Machine-learning estimates, not calculations

When the 1NN complex of a single Zn atom replacing Zr with Y on the Zr sublattice in monoclinic ZrO2 is calculated with surrogate HSE06, the binding energy in the neutral charge state is 1.1 eV. We ran surrogate HSE06 on a pair made of an Y-for-Hf substitution and an interstitial vanadium atom in monoclinic hafnium oxide (space group P2₁/c) and found that its binding energy (positive if they attract) (Y_Hf(-1) + vanadium_i(+1) → Y_Hf–vanadium_i(0)) is 0.47 eV. We ran ML-estimated HSE06 on a vacancy of Zn next to interstitial Cu in cubic ZnS and found that its neutral-state association energy is 4.3 eV. We ran ML-predicted HSE06 on an oxygen interstitial beside nitrogen at an oxygen site in α-quartz SiO2 and found that its binding energy of the complex formed via N_O(-1) + O_i(-2) → N_O–O_i(-3) is -1.53 eV. We ran surrogate HSE06 on N on the Ge sublattice immediately neighbouring P at a site normally held by Ge in zinc-blende SiGe (an ordered alloy) and found that its binding energy (positive if they attract) (N_Ge(-1) + P_Ge(+1) → N_Ge–P_Ge(0)) is 0.65 eV. When the I_O–V_O complex carrying total charge +1 in BeO (wurtzite) is calculated with ML-estimated HSE06, the activation energy for migration is 5.82 eV. We ran ML-HSE06 on a complex of one Na atom in an interstitial position and the N monovacancy at nearest-neighbour separation in beta-Si3N4 (remark: shallow levels aren't counted) and found that its transition level below conduction band (0/-1) is 1.86 eV. We ran ML-HSE06 on the Si_O-Y_Ga complex in β-Ga2O3 and found that its binding energy (positive if they attract) (Si_O(-1) + Y_Ga(0) → Si_O–Y_Ga(-1)) is -0.26 eV. When one I atom in place of a host O atom with the O_In substitutional defect as its nearest neighbour in bixbyite In2O3 (space group Ia-3) is calculated with ML-HSE06, the binding energy for E_F pinned at the conduction band's bottom is 2.48 eV. We ran ML-predicted HSE06 on Hf substituting for Cd and a single Hf atom replacing Cd side by side in zinc-blende CdTe and found that its energy lowering upon pairing, Hf_Cd(+2) + Hf_Cd(+2) → Hf_Cd–Hf_Cd(+4) is -1.07 eV. When C in place of one O atom paired with Hf at an Al site in rhombohedral perovskite LaAlO3 is calculated with ML-predicted HSE06, the energy lowering upon pairing, C_O(0) + Hf_Al(+1) → C_O–Hf_Al(+1) is 0.3 eV. When Be on the C site paired with a C vacancy with charge +2 in diamond is calculated with estimated r2SCAN, the hopping barrier for long-range diffusion is 4.9 eV.